Values estimated by a neural network for possibly hypothetical materials

ML-r2SCAN+rVV10 with HSE06 band edges run on Ti₃InN (111)/SrP (10-10) contact (remark: this method failed a lab check) finished: electron barrier height = 0.26 eV